- a-ZrO2 with a largely disordered Hf3Rh overlayer, interfacial oxygen 4.5 nm⁻²: ML-r2SCAN (remark: a learned potential made the glass; this method failed a lab check) effective work function 3.5 eV
- a-HfO2 with a BaNb overlayer, interfacial oxygen 2 nm⁻²: ML-r2SCAN (remark: a learned potential made the glass; this method failed a lab check) effective work function 3.2 eV